Estimates, from a fitted model

# ML-estimated thermal conductivity [W/(m K)]; ML-estimated bulk modulus [GPa]
SbGeSe3 | 1.03, 35.5
Ca1.008Mg0.984Fe0.005Mn0.0023Co0.0008C2O6 | 5.7, 98
NbSnSe5 | 1.21, 31.6
MnSbSeCl2 (Cmcm) | 1.02, 30.6
Ca3S7O24 | 2.01, 26.3
Ba3O2Te | 1.96, 46.4
Li8TiSe6 | 1.51, 32.9
CuScSb2 | 24.5, 75